Estimates, from a fitted model

# ML-estimated band gap [eV]; ML-estimated Young's modulus [GPa]
AgBiC₂Cl₁₂Cs₂ | 3.1 15
Ti₀.₉₄Ge₀.₀₆BrO | 1.8 57
O₈P₂SbTm | 4.8 90
KGeP₀.₀₆V₀.₉₄Se₅ | 1.2 27
TbAgTe₁.₆Se₀.₄ | 1.1 58
Y₀.₇₉₆Tb₀.₀₀₂Sc₀.₁₉₇Eu₀.₀₀₅AsO₄ | 5.6 160
CdMoO₁₀W₂ | 3.3 73
F₃O₄Sn₃V | 2.2 49
TlCu₀.₉₈Ag₀.₀₂S | 0.9 40
DyTaTe4 [C2/c] | 0.31 50
CsNbO₇S₂ | 3.8 40
orthorhombic CdHfO₂.₈S₀.₂ [Pnma] | 3.5 170
Sm₃B₀.₉₈As₀.₀₂S₃O₃ | 2.5 110
RbZn4Ga5Se12 | 2.4 55
AlCo₄Se₈ | 0.46 110
As₄Ba₃S₁₆Sc₂ | 2.3 39
Bi₀.₃₇Sb₁.₆₃Te₂S | 0.35 49
BiCsO2 | 2.9 31
Cs₂PdCl₃.₉₈O₀.₀₂I₂ | 1.6 17
Ba4Al4HfS12 | 3.3 50
Na0.7K0.3Fe2BiO5 | 1.9 110
KS₃SrY | 3.9 70
Cu₀.₆₃₅Al₀.₀₁₈₆Ga₀.₆₀₁₄Ge₀.₃₇₅S₂ | 2.3 79
NaSb₀.₉S₀.₁ | 0.9 25
S₈SnV₄ | 0.24 100
Sn0.99Na0.01S | 1.1 50
Ag₂SnTe₄Zn | 0.78 43
Lu1.9Y0.1CdS4 | 2.6 68
NaPr(SeO3)2 | 4.7 63
FeKO₃Sr | 2.4 90
Sr₄C₀.₆Zr₀.₄N₄ | 1.9 70
SnH₅CI₂.₄Br₀.₆N₂ | 1.7 14